Estimated by a model fitted to DFT

[estimated DFT-HSE06] m-zirconium(IV) oxide, complex formed by Fe on the Zr site and a Zr vacancy: pairing energy for Fe_Zr′ + V_Zr′′ → (Fe_Zr-V_Zr)′′′ (energy released on pairing) = 0.17 eV
[surrogate DFT-HSE06] HfZrO4 (Pc), Re on Zr's site next to Ti on Zr's site, an ordered alloy (remark: shallow levels aren't counted): triple acceptor level (2-/3-) above E_v = 4.94 eV
[ML-predicted DFT-HSE06] monoclinic hafnium(IV) oxide (P2₁/c), complex formed by Si on the O site and Co at an interstitial site: pairing energy for E_F = E_v + E_g/2 (energy released on pairing) = 1.36 eV
[ML-estimated DFT-HSE06] Si2N2O (Cmc21), Na on Si's site next to S on N's site: pairing energy for Na_Si′ + S_N• → (Na_Si-S_N)× (energy released on pairing) = 2.34 eV
[ML-estimated DFT-HSE06] bulk 2H-tungsten(IV) selenide (P6₃/mmc), Sᵢ diffusion, q=0: migration barrier = 1.01 eV
[estimated DFT-HSE06] zinc-blende boron monoarsenide (F4̄3m), Taᵢ diffusion, q=+1: migration barrier = 2.75 eV
[estimated DFT-HSE06] 3C-carborundum (F4̄3m), complex formed by Ge on the Si site and Mg on the C site: pairing energy for neutral defects (energy released on pairing) = 0.32 eV
[surrogate DFT-HSE06] α-quartz SiO2 (P3221), As on Si's site next to B on Si's site: pairing energy for E_F = E_v + E_g/2 (energy released on pairing) = 1.44 eV
[ML-estimated DFT-HSE06] rutile tin(IV) oxide, complex formed by Sc on the Sn site and Zn on the Sn site: pairing energy for Sc_Sn× + Zn_Sn• → (Sc_Sn-Zn_Sn)• (energy released on pairing) = 1.12 eV
[ML-estimated DFT-HSE06] β-gallium sesquioxide (C2/m), complex formed by Mo on the Ga site and Ti on the Ga site: pairing energy for Mo_Ga× + Ti_Ga× → (Mo_Ga-Ti_Ga)× (energy released on pairing) = 0.05 eV
[estimated DFT-r2SCAN] Mo (molybdenum), Nb–vacancy pair moving on the Mo sublattice: migration barrier = 1.51 eV
[surrogate DFT-HSE06] Ge (germanium), complex formed by a substitutional Te impurity and Ni at an interstitial site: pairing energy for neutral defects (energy released on pairing) = -0.01 eV
[estimated DFT-HSE06] AlN (aluminium nitride), complex formed by Ge on the Al site and vanadium at an interstitial site (remark: shallow levels aren't counted): double donor level (2+/+) above E_v = 3.38 eV
[surrogate DFT-HSE06] wurtzite beryllium monoxide (P6₃mc), Taᵢ diffusion, q=+5: migration barrier = 3.39 eV
[surrogate DFT-HSE06] Si (elemental silicon), Nbᵢ diffusion, q=0: migration barrier = 2.3 eV
[ML-DFT-HSE06] α-quartz GeO2 (P3121), S on O's site next to Sn on Ge's site (remark: shallow levels aren't counted): donor level (+/0) below E_c = 3.91 eV
[ML-predicted DFT-HSE06] tetragonal strontium titanium trioxide, complex formed by C on the O site and H at an interstitial site: pairing energy for n-type limit, E_F = E_c (energy released on pairing) = 0.58 eV
[ML-estimated DFT-r2SCAN] MgO (magnesium monoxide), Snᵢ diffusion, q=0: migration barrier = 0.63 eV
[surrogate DFT-HSE06] bixbyite diindium trioxide (Ia3̄), complex formed by Ni on the In site and S on the O site: pairing energy for Ni_In• + S_O•• → (Ni_In-S_O)••• (energy released on pairing) = 2.31 eV
[ML-predicted DFT-HSE06] wurtzite GaN (P63mc), Si on Ga's site next to interstitial C: pairing energy for neutral defects (energy released on pairing) = 1.28 eV
[ML-predicted DFT-HSE06] alpha-aluminum(III) oxide, complex formed by Si on the O site and Co at an interstitial site: pairing energy for Si_O× + Coᵢ•• → (Si_O-Coᵢ)•• (energy released on pairing) = 1.61 eV
[ML-predicted DFT-HSE06] zinc-blende SiGe (F-43m), N on Si's site next to P on Si's site, an ordered alloy: pairing energy for n-type limit, E_F = E_c (energy released on pairing) = 0.58 eV
[estimated DFT-HSE06] zinc-blende ZnS (F4̄3m), complex formed by Mg on the Zn site and a Zn vacancy: pairing energy for n-type limit, E_F = E_c (energy released on pairing) = 0.09 eV
[ML-predicted DFT-HSE06] InGaZnO4 (P2/m), Na on Zn's site next to W on Zn's site, an ordered alloy (remark: shallow levels aren't counted): triple donor level (3+/2+) below E_c = 1.11 eV